RaSn(PO4)2 (P-3, trigonal) by ML-r²SCAN -> hole effective mass mp* 3.11 m_0
AlPaS4 (P-3, trigonal) by ML-r²SCAN -> hole effective mass mp* 1.08 m_0
BaB5O7N (Pna21) by ML-r²SCAN -> hole effective mass mp* 7.8 m_0
CaGaAlSiN4 (P3_1, trigonal) by ML-r²SCAN -> hole effective mass mp* 2.36 m_0
O8H8CdTe6S2 (P2_1/c, monoclinic) by ML-r2SCAN+rVV10 -> hole effective mass mp* 2.36 m_0
Ba2CdN2 (I4/mmm, tetragonal) by an ML model of a calculation of effective masses (r2SCAN on HSE06's structure, without spin-orbit coupling) -> average hole effective mass 0.88 m_0
Ca4YO(BO3)3 (yttrium calcium oxyborate) (Cm, monoclinic) by ML-r²SCAN -> hole effective mass mp* 3.14 m_0
Ca6N3HBr2 (P-3m1, trigonal) by ML-r²SCAN -> hole effective mass mp* 10.6 m_0